# Values estimated by a neural network for possibly hypothetical materials (not first-principles results)

According to ML-HSE06 + spin-orbit coupling, the In0.5Al0.25Ga0.25As–In0.625Al0.375As0.5625P0.4375 heterointerface on a (001) InAs substrate (remark: this method failed a lab check) has a valence band lineup (first layer measured from the second layer) of 0.18 eV.
According to ML-r2SCAN+rVV10, glassy 67.9SiO2–21.2Li2O–10.9TiO2 (mol%) (remark: a learned potential made the glass) has a formation energy E_f of -2.88 eV per atom.